YP$_{5}$ (yttrium pentaphosphide) (No. 11), Cu at the P position, in the growth that favours it most | ML-r²SCAN with HSE06 band edges (remark: further charges may be stable) | formation energy with Fermi level in mid gap: 1.95 eV